| Compound | Symmetry | Case | Method | Remark | Result |
|---|---|---|---|---|---|
| orthorhombic CaGa2Zn4 | No. 65 | - | ML-r²SCAN | - | interband ε2 (1.5 eV) 20.9 |
| Cd4BeS5 | I-4 | F on S's site | ML-HSE06 | further charges may be stable | transition level below conduction band (+1/0) 0.33 eV |